Estimated by a model fitted to DFT

[estimated r2SCAN+rVV10] MoP2(010)/K2HgO2(110) (remark: this method failed a lab check: work of separation): work of separation = 0.4 J/m^2
[estimated r2SCAN+rVV10] CuZn(110)/SrVO3(110) (cubic perovskite type) (remark: this method has passed no lab check, and failed one on pairs that react): work of separation = 0.9 J/m^2
[estimated r2SCAN+rVV10] ErMg(100)/KGa3(112) (remark: this method failed a lab check: work of separation): work of separation = 2.2 J/m^2
[estimated r2SCAN+rVV10] NbIr(100)/RuIn3(001) (remark: this method failed a lab check: work of separation): work of separation = 3.4 J/m^2
[estimated r2SCAN+rVV10] SrN2O6(110)/Cu2HgGeS4(110): work of separation = 0.3 J/m^2
[estimated r2SCAN+rVV10] I-4 Ni3P(100) on C2/c Li3TaO4(001) (remark: this method failed a lab check: work of separation): work of separation = 1.3 J/m^2
[estimated r2SCAN+rVV10] Immm V3B4(112) on P63/mmc Mo2GaC(0001): work of separation = 5.6 J/m^2
[estimated r2SCAN+rVV10] Pd3S(001)/InP(110) (remark: this method failed a lab check: work of separation): work of separation = 1.6 J/m^2